Surrogate-model predictions

ML-predicted hybrid DFT (HSE06) gives the complex formed by a substitutional Sc impurity at the Ga site and the Ga self-interstitial in β-gallium(III) oxide (C2/m, no. 12) an association energy for (Sc_Ga–Ga_i)^1+ from Sc_Ga^0 + Ga_i^1+ (positive means attraction) of 0.22 eV.